Approximate values from a learned model for real and hypothetical materials (not calculations).

Within ML-r²SCAN with HSE06 band edges, a substitutional F impurity at the Se site (FSe) in tetragonal MgBeSe₂ (space group I4̄2d) (under the most favorable growth conditions for the defect) (remark: further charges may be stable) is found to have a ΔH_f (E_F = E_VBM + E_g/2) of 1.4 eV.
Within an ML model of the study of a defect (r²SCAN+rVV10, against HSE06's band edges, with one trapped carrier's self-interaction removed), a substitutional Bi impurity at the Ga site (BiGa) in tetragonal Ga₃O₄I (space group P4/mmm) (remark: further charges may be stable) is found to have an E_f(defect) at E_F = (E_V + E_C)/2 for the most favorable chemical potentials of 1.6 eV.
B on Si's site in BaSi4O9 (space group P-6c2) (in the growth that favours it most) was studied in ML-r²SCAN with HSE06 band edges (remark: further charges may be stable), where its ΔH_f (E_F = E_VBM + E_g/2) equals 0.4 eV.
Within ML-r²SCAN with HSE06 band edges, interstitial Hg (Hgᵢ) in orthorhombic Hg₂ZnS₃ (space group Cmc2₁) (under the most favorable growth conditions for the defect) (remark: further charges may be stable) is found to have a ΔH_f (E_F = E_VBM + E_g/2) of 1.0 eV.